ML-r2SCAN+rVV10 with HSE06 band edges gives the copper monotelluride (001) [Pmmn]/carbon(110) [Fd$\bar{3}$m] interface, coincidence cell 2 (remark: this method failed a lab check) an electron barrier of 3.65 eV. ML-r2SCAN predicts that Cu$_2$NiO$_4$ in No. 15 (remark: without LO-TO splitting) has a top optical phonon of 673 cm⁻¹. ML-r2SCAN predicts that Ni as a dilute alloying solute in Ir in No. 225 has a heat of solution from its element of 0.22 eV. ML-r2SCAN+rVV10 predicts that C$_8$H$_8$B$_2$F$_4$ in No. 14 has a hole mass of 3.4 m_e. ML-HSE06 + SOC gives the junction between In$_{0.8125}$Al$_{0.1875}$As$_{0.8125}$Sb$_{0.1875}$ and GaSb$_{0.75}$As$_{0.25}$ (substrate: ZnTe(001)) (remark: this method failed a lab check) a hole barrier from the first layer into the second of -0.42 eV. ML-r2SCAN predicts that Cu$_3$SiPt$_4$(001) surface in No. 121 has a work function of 4.93 eV. ML-HSE06 predicts that Cs$_2$CeSnSe$_4$ in No. 10 has an estimated band gap of 0.63 eV. ML-r2SCAN gives LaNdO$_3$ in No. 73 (remark: without LO-TO splitting) a top optical phonon of 540 cm⁻¹.